{"formula": "F-43m GaSb(110) contacted by P4/mbm Mo3B2(100)", "xc": "ML-r²SCAN+rVV10 with HSE06 band edges", "remark": "this method failed a lab check", "ΦBn [eV]": 0.47}
{"formula": "P42/ncm AuI(001) contacted by I41md TaP(001)", "xc": "ML-r²SCAN+rVV10 with HSE06 band edges", "remark": "this method failed a lab check", "ΦBn [eV]": 1.64}
{"formula": "P63/mmc Dy(0001) on F-43m YNiSb(110)", "xc": "ML-r²SCAN+rVV10 with HSE06 band edges", "remark": "this method failed a lab check; 4f levels left out", "ΦBn [eV]": 0.18}
{"formula": "Pnna SnWO4(010) contacted by P63/mmc Nb2GaC(0001)", "xc": "ML-r²SCAN+rVV10 with HSE06 band edges", "remark": "this method failed a lab check", "ΦBn [eV]": 0.08}
{"formula": "Pnma SrH2(001) contacted by P213 RhSi(111)", "xc": "ML-r²SCAN+rVV10 with HSE06 band edges", "remark": "this method failed a lab check", "ΦBn [eV]": 1.45}
{"formula": "P-3m1 CaMg2Sb2(0001) contacted by P-3m1 Sc2C(0001)", "xc": "ML-r²SCAN+rVV10 with HSE06 band edges", "remark": "this method failed a lab check", "ΦBn [eV]": 0.19}
{"formula": "P21/m Pt6Si5(001) on Fm-3m CrN(100)", "xc": "ML-r²SCAN+rVV10 with HSE06 band edges", "remark": "this method failed a lab check", "ΦBn [eV]": 0.43}
{"formula": "Fd-3m La2Zr2O7(110) contacted by P63/mmc Nb2AlC(10-10)", "xc": "ML-r²SCAN+rVV10 with HSE06 band edges", "remark": "this method failed a lab check", "ΦBn [eV]": 1.49}